{"compound": "amorphous TaSiLaOxNy (Ta:Si:La = 52:31:17, O:N = 94:6)", "method": "an ML model of a learned potential", "density [g/cm^3]": 5.76}
{"compound": "amorphous As44S19Se37", "method": "an ML model of a learned potential", "density [g/cm^3]": 3.87}
{"compound": "amorphous La0.44Al0.2Sr0.19Sn0.17O1.49", "method": "an ML model of a learned potential", "density [g/cm^3]": 5.02}
{"compound": "amorphous SiYAlOxNy (Si:Y:Al = 79:15:6, O:N = 77:23)", "method": "an ML model of a learned potential", "density [g/cm^3]": 2.93}
{"compound": "amorphous As94Al6 oxide", "method": "an ML model of a learned potential", "density [g/cm^3]": 3.47}
{"compound": "amorphous La0.79Sc0.21O1.5", "method": "an ML model of a learned potential", "density [g/cm^3]": 5.52}
{"compound": "amorphous Si0.57Sc0.43O1.785", "method": "an ML model of a learned potential", "density [g/cm^3]": 2.81}
{"compound": "amorphous As57Y27Ta16 oxynitride with 14% N", "method": "an ML model of a learned potential", "density [g/cm^3]": 5.06}
{"compound": "amorphous La50Si29Ta21 oxide", "method": "an ML model of a learned potential", "density [g/cm^3]": 5.70}
{"compound": "amorphous Sr0.54Si0.38Mg0.08O1.38", "method": "an ML model of a learned potential", "density [g/cm^3]": 3.74}
{"compound": "amorphous Sb10Se33Si23Te34", "method": "an ML model of a learned potential", "density [g/cm^3]": 4.15}
{"compound": "amorphous Mg0.63Si0.3Al0.07O1.335", "method": "an ML model of a learned potential", "density [g/cm^3]": 2.79}
{"compound": "amorphous As62S26Se12", "method": "an ML model of a learned potential", "density [g/cm^3]": 3.80}
{"compound": "amorphous As4Ga21Se75", "method": "an ML model of a learned potential", "density [g/cm^3]": 4.39}
{"compound": "amorphous Ge22Se66Te12", "method": "an ML model of a learned potential", "density [g/cm^3]": 4.18}
{"compound": "amorphous Ge16Ga2S51Te31", "method": "an ML model of a learned potential", "density [g/cm^3]": 3.74}
{"compound": "amorphous Ge31S17Te52", "method": "an ML model of a learned potential", "density [g/cm^3]": 4.78}
{"compound": "amorphous Sb17Ge11S72", "method": "an ML model of a learned potential", "density [g/cm^3]": 3.09}
{"compound": "amorphous As24S52Si24", "method": "an ML model of a learned potential", "density [g/cm^3]": 2.23}
{"compound": "amorphous Si0.53Ta0.47O2.235", "method": "an ML model of a learned potential", "density [g/cm^3]": 4.37}
{"compound": "amorphous SiScOxNy (Si:Sc = 82:18, O:N = 65:35)", "method": "an ML model of a learned potential", "density [g/cm^3]": 2.78}
{"compound": "amorphous Ge20Sb4Se8Te68", "method": "an ML model of a learned potential", "density [g/cm^3]": 5.32}
{"compound": "amorphous Sb9Se76Si15", "method": "an ML model of a learned potential", "density [g/cm^3]": 3.93}
{"compound": "amorphous Al76Si9Y9Mg6 oxide", "method": "an ML model of a learned potential", "density [g/cm^3]": 3.11}
{"compound": "amorphous Ga26Sb15Se13Si10Te36", "method": "an ML model of a learned potential", "density [g/cm^3]": 4.94}
{"compound": "amorphous SiMgOxNy (Si:Mg = 62:38, O:N = 76:24)", "method": "an ML model of a learned potential", "density [g/cm^3]": 2.69}
{"compound": "amorphous Sb53Be47 oxide", "method": "an ML model of a learned potential", "density [g/cm^3]": 4.15}
{"compound": "amorphous Si46Sc29Mg25 oxide", "method": "an ML model of a learned potential", "density [g/cm^3]": 2.88}
{"compound": "amorphous Se80Ga20 oxide", "method": "an ML model of a learned potential", "density [g/cm^3]": 3.68}
{"compound": "amorphous As30Ge10S27Se33", "method": "an ML model of a learned potential", "density [g/cm^3]": 3.60}
{"compound": "amorphous Ge41Si12S47", "method": "an ML model of a learned potential", "density [g/cm^3]": 3.08}
{"compound": "amorphous TaMgSiOxNy (Ta:Mg:Si = 40:37:23, O:N = 60:40)", "method": "an ML model of a learned potential", "density [g/cm^3]": 5.57}